formula	space group	functional	remark	result
GaAs0.875P0.125/In0.8125Al0.1875As0.75P0.25 on GaSb(110)	-	ML-HSE06 + SOC	this method failed a lab check	valence band lineup (GaAs0.875P0.125 measured from In0.8125Al0.1875As0.75P0.25) 0.36 eV
melt-quenched amorphous Ga0.55Al0.3Sn0.15O1.57	-	ML-r2SCAN+rVV10	a learned potential made the glass	Young's modulus (Y) 134 GPa
Ti7VAgSn3S20(0001)	P-3m1, no. 164	ML-r²SCAN	-	vacuum work function 5.13 eV
La5Bi3O12	P2_12_12_1, no. 19	ML-r²SCAN	-	modulus of elasticity in shear 33.1 GPa
Ca3SnS4	Pm-3m, no. 221	ML-r2SCAN+rVV10	-	modulus of elasticity in shear 39.2 GPa
BeZnP4RuSe2(001)	P2_1/c, no. 14	ML-r²SCAN	-	surface energy per unit area 0.69 J/m^2
Cr (100) contact to ML antimonene	-	ML-r2SCAN+rVV10	-	energy per unit area to separate the interface into unrelaxed slabs 4.06 J/m^2
AgScSiSe4	P2_1, no. 4	ML-HSE	-	estimated Eg 2.21 eV